Compound, Symmetry, Case, Functional, Remark, Result
tetragonal HfTaSi₂As₂, #99, (001) facet, ML-r2SCAN meta-GGA, -, work function 5.2 eV
"non-crystalline ZrO₂-BaO-TeO₂ (39 mol% BaO and 7 mol% TeO₂, balance ZrO₂)", -, -, ML-r²SCAN+rVV10, a learned potential made the glass, density 5.3 g/cm³
monoclinic PO₂, #14, "neutral P vacancy defect, P-rich", ML-r²SCAN+U, -, defect formation energy 5.7 eV
rhombohedral LiBe₄P₃, #166, -, ML-r2SCAN meta-GGA, -, energy of formation -0.5 eV/atom
non-crystalline Si₀.₆₉La₀.₃₁OxNy (N/(N+O) = 0.55), -, -, ML-r2SCAN meta-GGA, a learned potential made the glass, static dielectric constant 14
monoclinic CaGe₃Se₄, #6, -, ML-r2SCAN meta-GGA, -, energy of formation -0.7 eV/atom
Zn(0001)/1L Sb₂Te₃ junction, -, -, ML-r²SCAN+rVV10 with HSE06 band edges, this method failed a lab check, electron barrier -0.2 eV
amorphous Sb48Si16Te36, -, -, ML-HSE06 hybrid DFT, a learned potential made the glass, estimated gap without tail states 1.3 eV
Cmcm Sr2Ta2O7(010) on Fd-3m Si(110), -, -, ML-r²SCAN+rVV10 with HSE06 band edges, -, valence offset (film less substrate) -3.7 eV
tetragonal Pt₂Au₃Pa, #129, (201) facet, ML-r2SCAN meta-GGA, -, work function 4.4 eV
orthorhombic ordered In₀.₅Ga₀.₅P, #33, (210) facet, ML-r2SCAN meta-GGA, -, ionization energy 5.5 eV
monoclinic SrCaCrNbO₆, #7, -, ML-r²SCAN+U, -, energy of formation -3.1 eV/atom
Fm-3m NaF(100) on P42/mnm SnO2(110), -, -, ML-r²SCAN+rVV10, this method failed a lab check, work of separation 0.8 J/m²
tetragonal barium dicarbide (BaC₂), #139, -, ML-r2SCAN meta-GGA, -, electronic permittivity by r2SCAN 3.4
tetragonal Cu₂HgP₂, #122, (111) facet, ML-r2SCAN meta-GGA, -, surface energy 0.5 J/m2
orthorhombic ZrHf₂O₆, #60, -, ML-HSE06 hybrid DFT, without LO-TO splitting, top optical phonon 809 cm-1